# Estimates from a network trained on simulations for real and hypothetical materials (not simulated directly)

ML-r2SCAN with HSE06 band edges run on SiS2 (I-42d), S interstitial (remark: further charges may be stable) finished: (0/+) level relative to the valence band maximum = 0.75 eV
ML-r2SCAN with hybrid band edges run on interface between amorphous BLaO3 and InGaAs2 (remark: a learned potential made the glass; this method failed a lab check) finished: conduction band offset (barrier for electrons) = 3.51 eV